Surrogate-model predictions

film of orthorhombic Na2PtO2(011) on rhombohedral Al2O3(0001); ML-predicted r2SCAN+rVV10; interfacial work of separation 1.7 J m⁻²
film of cubic TaC(100) on tetragonal ZrH2(101); ML-predicted r2SCAN+rVV10; interfacial work of separation 1.94 J m⁻²
film of delafossite PtCoO2(01-12) on tetragonal ZrH2(101); ML-predicted r2SCAN+rVV10; interfacial work of separation 2.75 J m⁻²
Fm-3m Pd(111) on Fm-3m PbTe(100); ML-predicted r2SCAN+rVV10 (remark: this method failed a lab check: work of separation); interfacial work of separation 2.01 J m⁻²
film of cubic ScB12(110) on monoclinic Ta6S(10-1); ML-predicted r2SCAN+rVV10; interfacial work of separation 4.97 J m⁻²
film of hexagonal SrPd5(10-10) on B1 LiF(100); ML-predicted r2SCAN+rVV10 (remark: this method failed a lab check: work of separation); interfacial work of separation 0.5 J m⁻²
film of hexagonal CdSe(10-10) on trigonal BiPO4(10-10); ML-predicted r2SCAN+rVV10; interfacial work of separation 0.39 J m⁻²
film of tetragonal Ta2B(101) on hexagonal NiAs(10-11); ML-predicted r2SCAN+rVV10; interfacial work of separation 4.15 J m⁻²
film of orthorhombic Ir3Si4(100) on tetragonal PdHg(110); ML-predicted r2SCAN+rVV10; interfacial work of separation 2.28 J m⁻²
Mg(0001)/LiCl(001) stack; ML-predicted r2SCAN+rVV10 (remark: this method failed a lab check: a work of adhesion's change between two substrates); interfacial work of separation 0.19 J m⁻²
Ibam SiSe2(010) on Pnma SrZrO3(010); ML-predicted r2SCAN+rVV10; interfacial work of separation 0.38 J m⁻²
film of monoclinic Ni3Sn4(001) on cubic BaO(100); ML-predicted r2SCAN+rVV10 (remark: this method failed a lab check: work of separation); interfacial work of separation 0.74 J m⁻²
film of B1 MgO(100) on tetragonal AlInAs2(100) [zincblende (110)]; ML-predicted r2SCAN+rVV10; interfacial work of separation 0.55 J m⁻²
film of tetragonal TiAl3(001) on Pu2C3-type Y2C3(100); ML-predicted r2SCAN+rVV10; interfacial work of separation 2.57 J m⁻²
film of orthorhombic CoB(210) on orthorhombic Ru2Si(001); ML-predicted r2SCAN+rVV10; interfacial work of separation 3.94 J m⁻²
film of hexagonal Mg(0001) on rhombohedral NaN3(01-12); ML-predicted r2SCAN+rVV10 (remark: this method failed a lab check: work of separation); interfacial work of separation 0.39 J m⁻²